Learned estimates of DFT results for known or invented materials (not first-principles results):

6H-SiC(000-1) with a Sm overlayer was studied in ML-r²SCAN with HSE06 band edges (remark: this method failed a lab check; 4f levels left out), where its electron injection barrier equals 2.01 eV.
orthorhombic K2SrCdSb2 (Pmc2_1, orthorhombic) was studied in ML-r²SCAN+rVV10, where its electron band mass equals 0.125 m₀.
Within ML-r²SCAN+rVV10, the LaZn(111)/tetragonal ZrO2(101) interface (remark: this method failed a lab check) is found to have a work of interfacial separation of 1.42 J/m2.
Within ML-r²SCAN with HSE06 band edges, Co on Ge's site in CdGeAsP (I212121) (remark: further charges may be stable) is found to have a (0/+) defect level above the top of the valence band of 0.25 eV.
In2O3-ZnO-SnO2 glass (37.9 mol% In2O3 and 19.3 mol% SnO2, balance ZnO) was studied in ML-r2SCAN meta-GGA (remark: a learned potential made the glass), where its εs equals 15.4.
Ca5Mg3Hg2Te10 (P2/m) was studied in ML-r²SCAN+rVV10 (remark: without LO-TO splitting), where its top zone-centre optical mode equals 253 cm-1.
Within ML-r2SCAN meta-GGA, a dilute V solute in fcc Ni is found to have a heat of solution with respect to the pure elemental solute of -0.87 eV.
Within ML-r²SCAN+rVV10, monoclinic La4PtTeSe2 (P2/m, monoclinic) is found to have a G of 29.5 GPa.
Within ML-r²SCAN+D3, amorphous As36Se64 (remark: a learned potential made the glass) is found to have a predicted Eg excluding tail states of 1.68 eV.
cubic Nb3Al13 (Pm-3m, cubic) was studied in ML-r2SCAN meta-GGA, where its compression modulus equals 116 GPa.
Within ML-r2SCAN meta-GGA, tetragonal KBaScMoO6 (P4_2/mmc, tetragonal) is found to have a predicted energy band gap of 1.99 eV.
RhBi on AlGaN2(10-10) was studied in ML-r²SCAN with HSE06 band edges (remark: this method failed a lab check), where its electron injection barrier equals 2.28 eV.